Learned estimates of DFT results for materials that may not exist (not first-principles results)

formula  space group  method  least unscreened plasma energy over polarisations [eV]
Ba₂PdGa₂  #12  ML-DFT (r2SCAN)  1.70
La₄MnCu₃  #123  ML-DFT (r2SCAN)  3.29
La₂Ti₃PdGe₄  #115  ML-DFT (r2SCAN)  1.20
Mg₅Al₂₀Ni₂Pd₃  #47  ML-DFT (r2SCAN)  3.05
Ba2Ca6Rh  Cm  ML-DFT (r2SCAN)  1.60
Y₄PdZn₂In  #166  ML-DFT (r2SCAN)  3.36
Sc₂ZnSi₂  #127  ML-DFT (r2SCAN)  2.81
Ba₂YAu₄Sn₃  #115  ML-DFT (r2SCAN)  2.64
Sr₂ZrZn₁₈Cu₄  #72  ML-DFT (r2SCAN)  3.32
TiIrAg2  P4/mmm  ML-DFT (r2SCAN)  3.71
Mn2Pd5Pt5  Pmm2  ML-DFT (r2SCAN)  3.38
LaNiSiN  P4/nmm  ML-DFT (r2SCAN)  3.11
Mg₂₄Zn₅As₃Ir₆Pd₂  #187  ML-DFT (r2SCAN)  2.55
La2IrCuC  P4/mmm  ML-DFT (r2SCAN)  3.79
Ca₃Pt₂Ag₂As₄  #164  ML-DFT (r2SCAN)  0.61
MoNiIr2  Pmmn  ML-DFT (r2SCAN)  3.11